Na4CdO3 (I-4m2); ML-r2SCAN (remark: without LO-TO splitting); highest zone-center phonon frequency: 479 cm-1
MgIn2GeN4 (Pc); ML-r²SCANh (remark: without LO-TO splitting); highest zone-center phonon frequency: 729 cm-1
ZnCdSe2 (P-4m2); ML-r2SCAN (remark: without LO-TO splitting); highest zone-center phonon frequency: 207 cm-1
Hg2Al6O5(BO3)4 (Cm); ML-r2SCAN (remark: without LO-TO splitting); highest zone-center phonon frequency: 1394 cm-1
Hf3TaC3 (P-3); ML-r2SCAN (remark: without LO-TO splitting); highest zone-center phonon frequency: 674 cm-1
Na2Re3S6 (C2/c); ML-HSE06 (remark: without LO-TO splitting); highest zone-center phonon frequency: 436 cm-1
Y2K2O2SeS (P4mm); ML-r2SCAN (remark: without LO-TO splitting); highest zone-center phonon frequency: 518 cm-1
Fe3O2F5 (Cc); ML-r²SCAN+U+rVV10 (remark: without LO-TO splitting); highest zone-center phonon frequency: 772 cm-1